# Properties predicted by machine learning (not calculations)

ML-r2SCAN+rVV10 predicts that Ba4LaMg2Ga5Ag3 (I4mm) has a predicted bandgap energy of 0.00 eV.
ML-GGA-PBEsol predicts that GdPrSb (I4/mmm) has a room-temperature resistivity of 57 μΩ cm.